# Properties predicted by machine learning for possibly hypothetical materials (not simulated directly)

When a dilute Si impurity in Sb (antimony) in R-3m is calculated with ML-r2SCAN+rVV10, the solution energy relative to the elemental solute is 0.69 eV.
When the (100) surface of Sr2CuO3 in Immm (from the bulk band edges) is calculated with ML-HSE, the E_vac − E_VBM is 3.78 eV.
We ran ML-r²SCAN on the (103) facet of Al2 Ca6 Sn1 in Immm and found that its specific surface energy is 0.65 J m⁻².
When amorphous Hf0.7Sn0.3O2 on InGaAs2 is calculated with ML-r2SCAN with hybrid band edges (remark: a learned potential made the glass; this method failed a lab check), the electron barrier height is 1.69 eV.
When Ba7 F37 Pb1 Tl7 in C2/c is calculated with ML-r²SCAN (remark: without LO-TO splitting), the highest-frequency Γ mode without LO–TO splitting is 466 cm-1.
When Mo2 Sb3 Sc3 Se13 in P312 is calculated with ML-HSE06+D3, the predicted band gap is 1.04 eV.
We ran ML-r²SCAN on a dilute In impurity in Sn (tin) in I4/mmm and found that its solution energy relative to the elemental solute is 0.21 eV.
We ran ML-r²SCAN on Cu7 La1 Mg2 Ni5 Sr2 in I4/mmm and found that its bulk modulus K is 82 GPa.
We ran ML-r²SCAN on Nd2SiO5 in P21/c and found that its enthalpy of formation is -3.55 eV per atom.
We ran ML-r²SCAN on Rb5K4Pt2C4I5 in Cc and found that its predicted band gap is 1.41 eV.
We ran ML-r2SCAN+rVV10 on the Sb(01-12)/single-layer ZrS2 contact and found that its ideal work of separation (unrelaxed) is 0.37 J m⁻².
We ran ML-HSE06 + spin-orbit coupling on the AlGaAs (50% Al)/AlGaP (6.25% Al) interface (substrate: GaSb(001)) (remark: this method failed a lab check) and found that its VBO (first layer relative to the second layer) is -0.05 eV.
We ran ML-r2SCAN+rVV10 on the Pt3Sn(111)/single-layer Bi2Se3 contact and found that its ideal work of separation (unrelaxed) is 0.83 J m⁻².
When the SrSi/N-terminated diamond(110) interface is calculated with ML-r²SCAN, the interfacial energy γ is 4.66 J m⁻².
We ran ML-r²SCAN on the (01-1) facet of F6 Mn1 Pt1 in P-1 (from the bulk band edges) and found that its E_vac − E_VBM is 7.78 eV.
When amorphous Zn0.8B0.2ON0.06 is calculated with ML-r2SCAN+rVV10 (remark: a learned potential made the glass), the formation energy per atom is -1.70 eV per atom.
When Hg2Ga5P5Se2 in Pmn21 is calculated with ML-HSE, the enthalpy of formation is -0.44 eV per atom.
We ran ML-r2SCAN+rVV10 with HSE06 band edges on F on Se's site in Ba3P2Se8 in P21/c (remark: further charges may be stable) and found that its E(+/0) - E_VBM is 1.01 eV.
We ran ML-r2SCAN+rVV10 with HSE06 band edges on a film of AgAuF4(112) on MgI2(0001) and found that its VBO (film relative to the substrate) is -0.91 eV.
We ran ML-r²SCAN on Ga1 La5 Zn4 in I4/mcm and found that its rigidity modulus is 24.8 GPa.
When a film of NdCd(100) on PaCl5(110) is calculated with ML-r2SCAN+rVV10 (remark: this method failed a lab check), the work of separation per unit area is 1.73 J m⁻².
We ran ML-r2SCAN+rVV10 with HSE06 band edges on a film of AlSb(110) on OsAl2(001), coincidence cell 2 and found that its VBO (film relative to the substrate) is 0.13 eV.
When amorphous Al2O3-SrO-SiO2-La2O3 (molar ratio 27.4:41.1:21.9:9.6) is calculated with ML-r²SCAN (remark: a learned potential made the glass), the formation energy per atom is -3.26 eV per atom.
When B1 Ba1 Fe1 O4 in Pnma is calculated with ML-r2SCAN+U+rVV10, the bulk modulus K is 105 GPa.
We ran ML-r2SCANh on BiZrS2 in P21/m and found that its predicted band gap is 0.00 eV.
We ran ML-r2SCAN+rVV10 on a film of KMgF3(110) on Sr2TiO4(001) (remark: this method failed a lab check) and found that its work of separation per unit area is 0.58 J m⁻².
When CeSF (cerium fluorosulfide) in P4/nmm is calculated with ML-r²SCAN, the CBM effective mass is 0.57 mₑ.
When an aluminum atom occupying a silicon lattice site in Cd2 Ge1 P4 Si1 in I-4 is calculated with ML-r2SCAN with HSE06 band edges (remark: further charges may be stable), the acceptor ionization energy (0/−) is 0.04 eV.
When In0.1875Ga0.8125As0.6875Sb0.3125/GaAs0.3125Sb0.6875 on InP(001) is calculated with ML-HSE06 + spin-orbit coupling (remark: this method failed a lab check), the VBO (first layer relative to the second layer) is -0.26 eV.
When Ca8 Cu9 Fe3 O27 Sb4 in Cm is calculated with ML-r2SCAN+U, the rigidity modulus is 38.8 GPa.
We ran ML-r²SCAN on the (112) facet of Hf7 O16 Zr1 in I-4m2 and found that its specific surface energy is 1.39 J m⁻².
When an IrGe4(10-10)/ilmenite-type CaSnO3(0001) stack is calculated with ML-r2SCAN+rVV10 with HSE06 band edges (remark: this method failed a lab check), the n-type barrier height is 0.59 eV.